Estimates for ideal, clean interfaces

Calculations on Ag<sub>3</sub>Sn(001) covered by lanthanum monotelluride (100) with surrogate r2SCAN+rVV10 yield a work of separation of 1.23 J/m².

Calculations on AgLaOS(001) covered by barium hydride (001) with surrogate r2SCAN+rVV10 yield a work of separation of 1.63 J/m².

With surrogate r2SCAN+rVV10, we obtain for praseodymium oxytelluride (103) covered by NiMnSb(110) (remark: this method failed a lab check: work of separation) a work of separation of 1.15 J/m².

With surrogate r2SCAN+rVV10, we obtain for hafnium dihydride (101) covered by iridium oxide (100) a work of separation of 4.65 J/m².

Calculations on Pnma YAlO3(100) on R-3c LaAlO3(11-20) with surrogate r2SCAN+rVV10 yield a work of separation of 3.77 J/m².

With surrogate r2SCAN+rVV10, we obtain for Ta<sub>5</sub>N<sub>6</sub>(0001) covered by ditantalum silicide (112) a work of separation of 3.91 J/m².

Calculations on P41212 SiO2(100) on R-3m RbLuO2(10-14) with surrogate r2SCAN+rVV10 yield a work of separation of 1.96 J/m².

Calculations on Pbcn FeAl3Si2(100) on C2/m In2Ge2O7(110) with surrogate r2SCAN+rVV10 (remark: this method failed a lab check: work of separation) yield a work of separation of 1.87 J/m².

With surrogate r2SCAN+rVV10, we obtain for zinc thiogallate (100) covered by niobium arsenide (103) (remark: this method failed a lab check: work of separation) a work of separation of 0.47 J/m².

Calculations on YPt<sub>3</sub>(100) covered by manganese aluminum (201) with surrogate r2SCAN+rVV10 yield a work of separation of 4.23 J/m².

With surrogate r2SCAN+rVV10, we obtain for platinum(111) on top of sodium oxide (111) (antifluorite type) (remark: this method failed a lab check: a work of adhesion's change between two substrates) a work of separation of 0.83 J/m².

Calculations on Fd-3m ZnAl2S4(110) on Fm-3m Rb2SnCl6(110) with surrogate r2SCAN+rVV10 yield a work of separation of 0.29 J/m².